junction between PbHfO3 and Pb0.5Sr0.5HfO3, (001) orientation, at the in-plane lattice constant of Sr0.5Pb0.5HfO3 / an ML model of a dielectric-dependent hybrid with spin–orbit coupling (remark: this method failed a lab check) / valence band offset E_v(PbHfO3) − E_v(Sr0.5Pb0.5HfO3): 0.0 eV
hexagonal Fe6Ge2Si in No. 189 / ML-r2SCAN meta-GGA (remark: without LO-TO splitting) / highest optical phonon frequency at Γ: 432 cm⁻¹
amorphous SiO2–HfO2 dielectric stack incorporating a layer of Lu–Ta–O with cation fractions of 50% Lu and 50% Ta / ML-r2SCAN meta-GGA (remark: a learned potential made the glass; this method failed a lab check; the HfO2 is largely crystalline) / threshold voltage shift ΔV_th: -0.08 V
(20-1) monoclinic CuZn2InSe4 surface in No. 8 / ML-RPBE / γ_surf: 0.2 J/m²
monoclinic BaSr3Ca2Se4S2 in No. 8 / ML-r2SCAN meta-GGA / bulk modulus K: 47 GPa
amorphous Hf61P22Sc17 oxynitride with 8% N / ML-r2SCAN+rVV10 (remark: a learned potential made the glass) / volumetric mass density: 7.0 g cm⁻³
cubic Nb3Sn(111)/cubic Nb3Ge(111), lattice match 2 / ML-r2SCAN+rVV10 (remark: this method failed a lab check) / work of separation: 4.9 J/m²
monolayer SnO on Rh(111) / ML-r2SCAN+rVV10 / unrelaxed work of adhesion: 2.3 J/m²
LaHS in P-6m2 / ML-r2SCAN meta-GGA / hole effective mass m_p*: 0.7 m₀
(100) cubic Sr3Y2Ti3O12 surface in No. 230 / ML-r2SCAN meta-GGA / valence band maximum below the vacuum level: 5.0 eV
junction between Hg0.6875Cd0.0625Mg0.25S0.875Se0.125 and GaSb0.0625As0.9375, (110) orientation, at the in-plane lattice constant of Si0.75Ge0.25 / ML-HSE06 with spin–orbit coupling (remark: this method failed a lab check) / conduction band offset E_c(GaAs0.9375Sb0.0625) − E_c(Hg0.6875Cd0.0625Mg0.25S0.875Se0.125): 1.0 eV
orthorhombic Ba4CeTiO8 in No. 65 / ML-r2SCAN meta-GGA / bulk modulus K: 102 GPa
triclinic C11H11Ir3O in No. 2 / ML-r2SCAN+rVV10 / formation energy per atom: 0.0 eV/atom
a-Si0.9Sn0.1O2 / ML-r2SCAN+rVV10 (remark: a learned potential made the glass) / volumetric mass density: 2.6 g cm⁻³
orthorhombic Sc2Ni2Au in No. 71 / ML-r2SCAN meta-GGA / shear modulus μ: 36 GPa
trigonal Ce2H2I3Cl in No. 156 / ML-r2SCAN+rVV10 / average electron effective mass: 26 m₀
Cs9Rb3Ca8Br28 in P-1 / ML-r2SCAN+U+rVV10 / average electron effective mass: 0.4 m₀
a-Hf0.86Sr0.14O1.86 / ML-r2SCAN with HSE06's shift (remark: a learned potential made the glass; this method failed a lab check) / estimated optical band gap (Tauc): 5.5 eV
a-Si0.48Y0.41Zr0.11O1.795 / ML-r2SCAN with HSE06's shift (remark: a learned potential made the glass; this method failed a lab check) / estimated optical band gap (Tauc): 5.8 eV
hexagonal MgSi12C12 in No. 187, v_Mg center / ML-r2SCAN with HSE06 band edges (remark: further charges may be stable) / acceptor ionization energy (0/-1): 0.4 eV
tetragonal NaIO4 in No. 88 / ML-HSE06 hybrid DFT / estimated energy band gap: 4.0 eV
triclinic Ba3Sr3Ca2Pd2O12 in No. 2 / ML-r2SCAN meta-GGA / shear modulus μ: 52 GPa
1L SnO on a PtTe2 electrode / ML-r2SCAN+rVV10 / unrelaxed work of adhesion: 0.2 J/m²
amorphous Co0.63Ta0.07B0.23P0.07 alloy / ML-r2SCAN meta-GGA (remark: a learned potential made the glass) / formation energy: -0.1 eV/atom